Within ML-r2SCAN+rVV10, amorphous 49SiO2·34SnO2·17WO3 (remark: a learned potential made the glass) is found to have a gravimetric density of 4.2 g/cm^3.
Within ML-DFT-r2SCAN, Fe55W28B17 glass (remark: a learned potential made the glass) is found to have a gravimetric density of 11.7 g/cm^3.
Within ML-r2SCAN+rVV10, amorphous Hf42La41Ge17 oxide (remark: a learned potential made the glass) is found to have a gravimetric density of 7.2 g/cm^3.
Within ML-DFT-r2SCAN, Ta48Mo40Ti7W5 glass (remark: a learned potential made the glass) is found to have a gravimetric density of 13.3 g/cm^3.
Within ML-r2SCAN+rVV10, Al₃₂.₇Ge₉.₄Mg₂.₇O₂₄.₉N₃₀.₄ glass (remark: a learned potential made the glass) is found to have a gravimetric density of 3.5 g/cm^3.
amorphous 92La2O3·8Y2O3 was studied in ML-r2SCAN+rVV10 (remark: a learned potential made the glass), where its gravimetric density equals 6.1 g/cm^3.
Ca88Ti8Mg2B2 glass was studied in ML-DFT-r2SCAN (remark: a learned potential made the glass), where its gravimetric density equals 2.0 g/cm^3.
Within ML-r2SCAN+rVV10, amorphous Sn35Ge10S55 (remark: a learned potential made the glass) is found to have a gravimetric density of 4.1 g/cm^3.
Within ML-r2SCAN+rVV10, amorphous Ge7Te54Se39 (remark: a learned potential made the glass) is found to have a gravimetric density of 5.2 g/cm^3.
amorphous 52.2Ta2O5·16.8Al2O3·23HfO2·8Bi2O3 was studied in ML-r2SCAN+rVV10 (remark: a learned potential made the glass), where its gravimetric density equals 7.4 g/cm^3.
amorphous 61TeO2·39SiO2 was studied in ML-r2SCAN+rVV10 (remark: a learned potential made the glass), where its gravimetric density equals 4.5 g/cm^3.
Fe46Co29B13P12 glass was studied in ML-DFT-r2SCAN (remark: a learned potential made the glass), where its gravimetric density equals 7.4 g/cm^3.
amorphous 50.5GeO2·31.6TeO2·12.6SiO2·5.3La2O3 was studied in ML-r2SCAN+rVV10 (remark: a learned potential made the glass), where its gravimetric density equals 4.6 g/cm^3.
Within ML-r2SCAN+rVV10, amorphous Si70Pd20Al10 oxide (remark: a learned potential made the glass) is found to have a gravimetric density of 2.9 g/cm^3.
amorphous S87Mo13 oxynitride with 47% N was studied in ML-r2SCAN+rVV10 (remark: a learned potential made the glass), where its gravimetric density equals 3.2 g/cm^3.
amorphous 64Bi2O3·31Ta2O5·5Al2O3 was studied in ML-r2SCAN+rVV10 (remark: a learned potential made the glass), where its gravimetric density equals 8.3 g/cm^3.